The following values are all machine-learning estimates of the named functional's results, rather than calculations or measurements. Some random noise has been added.

Within the estimated r2SCAN approximation, the dopant segregation energy (best interface site relative to the semiconductor interior, negative if the interface is preferred) for the Mn_i defect at the interface that Si(110) forms with Ni2Ga3 (remark: an idealized interface) takes the value about -1.9 eV.
The estimated r2SCAN prediction for the relaxed interfacial work of separation of a layer of V(110) on a substrate of PbF2(111) (fluorite structure) with fluorine impurities at 1.1e15 cm⁻² sandwiched between them (remark: not checked against measurements) is about 0.42 J/m².
Evaluating the solute segregation energy (energy with the dopant at its preferred interface site less that with it in the semiconductor) for an extra scandium atom between lattice sites at the plane of contact between NbPt2 (relaxed from COD 1523673) and Si(110) (remark: an idealized interface) with estimated r2SCAN gives -2.7 eV.
For a cluster of one Ga and one Zn substituted next to a vacancy in silicon (remark: all defects neutral), the overall binding energy expected from estimated HSE06 is about 3.5 eV.
For Sb(0001) in contact with W2C(111) (ζ-Fe2N structure) across an interface containing 4.8 oxygen atoms per square nanometre (remark: not checked against measurements), the estimated r2SCAN interfacial work of separation is 0.30 J/m².
The estimated HSE06 functional places the binding energy (neutral pair from neutral constituents, > 0 is attractive) for a vacancy of F next to O on F's site in CaF2 (Fm-3m) at about 3.60 eV.
In estimated r2SCAN, the bulk-to-interface segregation energy associated with Au on SiGe(001) with a single titanium interstitial at the interface (remark: an idealized interface) is about -1.7 eV.
The estimated HSE06 data give the binding energy Eb for neutral defects (energy cost of separating the pair) for interstitial Fe next to interstitial Na in zinc-blende GaSb (F-43m) as about 1.0 eV.
For a film of Pd(111) on KTaO3(110) (cubic perovskite structure) with 11.9 hydrogen atoms per square nanometre at the interface (remark: not checked against measurements), estimated r2SCAN gives the relaxed separation work (lower of the values for leaving the impurity on the film or on the substrate) as 0.5 J/m².
Estimated r2SCAN predicts the relaxed separation work for NiGe(210) (MnP structure) covered first with chlorine at an areal density of 12.0 nm^-2 and then with Cr(110) (remark: not checked against measurements) to be 0.0 J/m².
Checked the estimated HSE06 binding energy (positive if they attract) (between neutral defects) for a C interstitial neighboring a Sn substitutional on Ga in beta-Ga2O3 and got 0.6 eV.
With estimated r2SCAN, the segregation energy (minimum dopant energy over interface sites minus its energy within the semiconductor) for the scandium interstitial at an interface site in the Lu3Si5/Ge(110) stack (remark: an idealized interface) is about -1.9 eV.
Our estimated HSE06 estimate of the total complex binding energy (summed formation energies of the neutral constituents minus that of the neutral cluster) for the dopant-decorated vacancy CBeV in diamond cubic Si (Fd-3m) is 2.2 eV.
The estimated r2SCAN result for the segregation energy (dopant energy at the best interface site minus that inside the semiconductor) of a single gallium atom replacing Si at the boundary between Si(111) and a film of YIn (relaxed from COD 1539397) (remark: an idealized interface) is -1.1 eV.
Result for the vanadium interstitial at the buried interface of YZn-covered Si(001) (remark: an idealized interface), estimated r2SCAN level, best-site segregation energy: -2.2 eV.
